crystal; space group; system; method; remark; result
Rb2CrAs2O9; P-1; -; ML-r²SCAN; -; electron effective mass m* 17.3 m0
IrNi12Mg3(1 1 1) surface; Im-3m; -; ML-RPBE; -; N adsorption energy (RPBE) -0.48 eV
NaH2PO3; Pna21; -; ML-r²SCAN; without LO-TO splitting; highest optical phonon frequency at Γ 2979 cm-1
interface between a-Al0.7Lu0.3O1.29N0.14 and 4H-SiC; -; -; ML-r2SCAN with hybrid band edges; "a learned potential made the glass; this method failed a lab check"; conduction-band offset ΔEc (barrier for electrons) 0.71 eV
melt-quenched amorphous Si0.69Ca0.31O0.793N0.598; -; -; ML-r2SCAN+rVV10; a learned potential made the glass; formation energy per atom -2.28 eV atom⁻¹
Ag2CdSiTe2O2; C2; Cd monovacancy; ML-r2SCAN+rVV10 with HSE06 band edges; further charges may be stable; acceptor ionization energy (0/−) 0.14 eV
Sr2La2Ni3P4Rh; R-3m; -; ML-r²SCAN; -; shear modulus 44.4 GPa
ZnTe0.1875Se0.8125/In0.125Al0.625Ga0.25P heterostructure, (001) orientation, at the in-plane lattice constant of GaAs; -; -; ML-HSE06 + SOC; this method failed a lab check; valence band offset (ZnSe0.8125Te0.1875 relative to In0.125Al0.625Ga0.25P) 0.13 eV